ML estimates for possibly hypothetical materials (not first-principles results)

ML-r2SCAN+U gives Pb2NiV2O8(OH) [P21/m] a shear modulus of 35.9 GPa. ML-r²SCAN gives tetragonal Pd<sub>2</sub>Tl<sub>3</sub> [No. 121] a shear modulus of 17.3 GPa. ML-r²SCAN predicts that hexagonal Sr<sub>2</sub>Zn<sub>6</sub>Si<sub>3</sub> [No. 189] has a shear modulus of 46.4 GPa. ML-r²SCAN gives tetragonal Ba<sub>2</sub>Cu<sub>3</sub>NiAl<sub>4</sub> [No. 115] a shear modulus of 19.9 GPa. ML-r²SCAN predicts that ZrTa2Zn [P4mm] has a shear modulus of 50 GPa. ML-r2SCAN+rVV10 gives cubic NiP<sub>4</sub>O<sub>4</sub> [No. 205] a shear modulus of 11.4 GPa. ML-r²SCAN gives orthorhombic Ca<sub>2</sub>Fe<sub>2</sub>TaN<sub>5</sub> [No. 55] a shear modulus of 66 GPa. ML-r2SCAN+rVV10 predicts that rhombohedral Rb<sub>2</sub>LiInBr<sub>3</sub>Cl<sub>3</sub> [No. 146] has a shear modulus of 9.8 GPa.